formula, symmetry, system, theory, remark, result
FeB4 in contact with ZnSe(001), -, -, ML-r²SCAN, -, interface energy 2.03 J/m^2
amorphous Si82Ni18 oxynitride with 53% N, -, -, ML-r2SCAN+rVV10, a learned potential made the glass, dens. 3.06 g/cm³
Ni91Cu5B4 amorphous alloy (at.%), -, -, ML-r²SCAN, a learned potential made the glass; the modulus is about 15% above a fully relaxed glass's, Young's modulus 125 GPa
C2 Ge1 V3, P6_3/mmc, "Ge diffusion via vacancies, path: the easiest", ML-r2SCAN on a learned potential's paths, -, diffusion barrier 0.77 eV
tetragonal ZrAl3(001)/cubic Ag(111) interface, -, -, ML-r2SCAN+rVV10, this method failed a lab check, interface separation energy 2.46 J/m^2
P-4m2 AlInAs2(001) [zincblende (100)] on P63/m PrBr3(11-20), -, -, ML-r2SCAN+rVV10 with HSE06 band edges, 4f levels left out, VBO (film − the substrate) 3.19 eV
Cu1 Ge2 Pd1 Te2 Zr2, Cm, -, ML-r2SCAN+rVV10, -, E_form -0.66 eV atom⁻¹
Se20 Sn2 Te5 Zr3, P2_12_12, -, ML-r2SCAN+rVV10, -, effective mass (holes) 1.27 mₑ
interface of CdSe1−xTex (x = 0.125) with Al0.25Ga0.75As0.1875Sb0.8125 grown on In0.25Al0.75As(001), -, -, ML-HSE06+SOC, this method failed a lab check, VBO (first layer − the second layer) -1.16 eV
Ir3 Sb1, P2_1/c, -, ML-GGA-PBEsol, -, E_form 0.03 eV atom⁻¹
a-Si0.56Zr0.44O0.55N0.97, -, -, ML-r2SCAN+rVV10, a learned potential made the glass, dens. 4.20 g/cm³
F6 Mo1 Pd1, R-3, -, ML-r²SCAN, -, conduction-band effective mass 11.3 mₑ
YScO3/KTa0.75Nb0.25O3 on CaTiO3(001), -, -, an ML model of a dielectric-dependent hybrid+SOC, this method failed a lab check, VBO (first layer − the second layer) 0.16 eV
ordered ZnZr0.25Hf0.75N2, C2, -, ML-r2SCANh, -, E_form -1.15 eV atom⁻¹
a-Ge33Sb26Te8Se33 (at.%), -, -, ML-r2SCAN+rVV10, a learned potential made the glass, ΔE_form -0.03 eV atom⁻¹
Nb2 P16 Sc3 Zr3, Pm, -, ML-r²SCAN, -, rigidity modulus 78 GPa
As1 Fr2 Mg1 Sb1, Cmc2_1, Vac_As defect, ML-r2SCAN+rVV10 with HSE06 band edges, further charges may be stable, charge-state transition level (+/0) referenced to the VBM 0.93 eV
ordered Sb2Se0.5S2.5, Pmn2_1, Vac_Se defect, ML-DD-RSH-CAM, further charges may be stable, charge-state transition level (0/-) referenced to the VBM 1.22 eV
amorphous As63Mg26Al11 oxide, -, -, ML-HSE, a learned potential made the glass, estimated band gap Eg including band-tail states 4.54 eV
Sb4 Te3, R-3m, -, ML-HSE, -, estimated E_gap 0.00 eV
Cr1 Nb1 O5, P2_1/c, -, ML-r2SCAN+U, without LO-TO splitting, maximum zone-center phonon frequency (no LO-TO splitting) 990 cm-1
Ca3 Nb2 O9 Ra1, P6_3/mmc, "Ca interstitial migration, ion charge: 2, path: the easiest", ML-HSE06 on a learned potential's paths, -, diffusion barrier 0.68 eV
NASICON-type Na4Zr2Si3O12, -, (11-20) facet, ML-r²SCAN, -, specific surface energy 1.24 J/m^2
Ca1 Sn1 Te2, P4/nmm, -, ML-HSE, -, clamped-ion dielectric permittivity ε(∞) 19.1